| crystal | functional | electron barrier [eV] |
|---|---|---|
| Mg(0001) coating on Ca-ended CaSnO3(010) | ML-r²SCAN+rVV10 with HSE06 band edges | 0.01 |
| Al(111) coating on Bi2O3(−101) | ML-r²SCAN+rVV10 with HSE06 band edges | 1.08 |
| Re(0001) coating on BeAl2O4(101) | ML-r²SCAN+rVV10 with HSE06 band edges | 4.55 |
| CuAu(101) on Sr-ended SrHfO3(010) (orthorhombic perovskite structure) | ML-r²SCAN+rVV10 with HSE06 band edges | 3.04 |
| CuAu(101) coating on PbF2(110) | ML-r²SCAN+rVV10 with HSE06 band edges | 2.61 |
| Cr(110) coating on ScPO4(100) | ML-r²SCAN+rVV10 with HSE06 band edges | 1.98 |
| Pt(001) on KBr(001) (rock salt structure) | ML-r²SCAN+rVV10 with HSE06 band edges | 2.69 |
| RuAl(110) coating on SnO2(110) | ML-r²SCAN+rVV10 with HSE06 band edges | -0.24 |
| TiAl(101) coating on corundum-type Ga2O3(11−20) | ML-r²SCAN+rVV10 with HSE06 band edges | 0.19 |
| Ir(111) coating on La-ended La2SiO5(010) | ML-r²SCAN+rVV10 with HSE06 band edges | 3.09 |
| Co(0001) coating on baddeleyite-type HfO2(111) | ML-r²SCAN+rVV10 with HSE06 band edges | 1.90 |
| Hf(0001) coating on corundum-type In2O3(01−12) | ML-r²SCAN+rVV10 with HSE06 band edges | -0.60 |
| Ca(111) coating on Al2SiO5(001) | ML-r²SCAN+rVV10 with HSE06 band edges | 2.00 |
| Nb(110) coating on CaWO4(112) | ML-r²SCAN+rVV10 with HSE06 band edges | 1.05 |
| Os(0001) on Ga2O3(11−20) (corundum structure) | ML-r²SCAN+rVV10 with HSE06 band edges | 1.14 |
| Fe(110) coating on corundum-type Ga2O3(11−20) | ML-r²SCAN+rVV10 with HSE06 band edges | 0.69 |